Properties predicted by machine learning for materials that may not exist (not first-principles results):

Calculations on BaAgRhBr6 (P312) with ML-r²SCAN+SOC yield a magnitude of the valence-band spin splitting of 46.3 meV. With ML-r²SCAN+SOC, we obtain for Cs2LiGaBi2 (Ibam) a magnitude of the valence-band spin splitting of 0.0 meV. With ML-r²SCAN+SOC, we obtain for Mn6MoS2O12 (I4/m) a magnitude of the valence-band spin splitting of 0.0 meV. Calculations on SrAg2SiTe3S (P1) with ML-r²SCAN+SOC yield a magnitude of the valence-band spin splitting of 17.3 meV. Calculations on layered perovskite Li2La2Ti3O10 with ML-r²SCAN+SOC yield a magnitude of the valence-band spin splitting of 0.0 meV. With ML-r²SCAN+SOC, we obtain for CrH3 (R-3c) a magnitude of the valence-band spin splitting of 0.0 meV. Calculations on Na2Hf(OH)6 (P1) with ML-r²SCAN+SOC yield a magnitude of the valence-band spin splitting of 1.3 meV. Calculations on LaAsO4 (lanthanum arsenate) (P21/c) with ML-r²SCAN+SOC yield a magnitude of the valence-band spin splitting of 0.0 meV. Calculations on C12H32Au2Cl8N2O6 (P-1) with ML-r²SCAN+SOC yield a magnitude of the valence-band spin splitting of 0.0 meV. Calculations on CsScTe2 (P-3m1) with ML-r²SCAN+SOC yield a magnitude of the valence-band spin splitting of 0.0 meV. Calculations on Ba4SnTe5 (I4) with ML-r²SCAN+SOC yield a magnitude of the valence-band spin splitting of 15.2 meV. Calculations on ordered Rb2KSb0.5As0.5 (Pnma) with ML-r²SCAN+SOC yield a magnitude of the valence-band spin splitting of 0.0 meV.